1. trigonal CaAu2Pt2Ga2 (P-3m1, no. 164): ML-r2SCAN energy of cohesion 4.3 eV atom⁻¹
2. tetragonal Ir7Os24Rh (I4/mmm, no. 139): ML-r2SCAN reflectivity for light of wavelength 650 nm 66 %
3. monoclinic YSc2Ta2TlS2O16 (C2/c, no. 15): ML-r2SCAN hole effective mass along c 6 m₀
4. rhombohedral La14Sc7Cr5B3 (R-3, no. 148): ML-r2SCAN+rVV10 electronic density of states at the Fermi level N(E_F) 0.8 per eV per atom
5. MgCdTe2 (R3m), Sb on Te's site, in the growth that favours it most: ML-r2SCAN+rVV10 with HSE06 band edges (remark: further charges may be stable) ΔE_f(q = +1) with the Fermi energy at the VBM 1.1 eV
6. trigonal SbTeBr (P3m1, no. 156): ML-r2SCAN shifted to the HSE06 gap + SOC refractive index at 589 nm 4.2
7. Sr3Zr3Al6Cu6Te2Pd4 (Imm2): ML-r2SCAN reflectivity for light of wavelength 633 nm 50 %
8. Ra(110) [Im-3m] deposited on ScAlO3(100) [Pnma]: ML-r2SCAN+rVV10 shortest film–substrate distance 2.6 Å
9. hexagonal Mg4LiIrSi2 (P-6m2, no. 187): ML-r2SCAN real relative permittivity (n² − k²) at 633 nm 6
10. rhombohedral ZnGe3O7 (R-3, no. 148): ML-r2SCAN+U elastic constant C11 373 GPa
11. monoclinic TlCa2ReN4 (P21/m, no. 11): ML-r2SCAN shifted to the HSE06 gap threshold energy for direct absorption of 10 per micrometer 3.5 eV
12. trigonal Y2Sc4Te9 (P-3c1, no. 165): ML-r2SCAN shifted to the HSE06 gap n_o(589 nm) 4.1